Machine-learning estimates, not calculations

[estimated r2SCAN meta-GGA] cubic Sc2O3 (Ia-3), zirconium diffusing interstitially, bixbyite, charge state +4: migration barrier = 2.22 eV
[surrogate r2SCAN meta-GGA] rhombohedral Al2O3 (R-3c), V_Al-mediated As_Al diffusion, corundum, charge state -1: migration barrier = 2.64 eV
[ML-estimated r2SCAN meta-GGA] BeO (P63mc), Ta migration by the interstitial mechanism, wurtzite, charge +2: migration barrier = 2.05 eV
[surrogate r2SCAN meta-GGA] hexagonal WSe2 (P6_3/mmc), phosphorus diffusing interstitially, bulk 2H, charge state -1: migration barrier = 1.2 eV